Surrogate-model predictions

4H-SiC (P63mc), F on C's site next to interstitial vanadium (V, which isn't a vacancy) | surrogate HSE06 | pair binding energy (positive if bound) for Fermi level at the valence band maximum -2.36 eV
monoclinic hafnium(IV) oxide (P21/c, monoclinic), Ta–Cu complex (Ta_Hf–Cu_i) | ML-HSE06 (remark: shallow levels aren't counted) | ε(+1/0) − Ev 4.68 eV
sapphire (aluminum(III) oxide), F substitutional on O next to vanadium in an interstitial position | ML-estimated HSE06 | pair binding energy (positive if bound) for (F_O–vanadium_i)••• from F_O• + vanadium_i•• -0.76 eV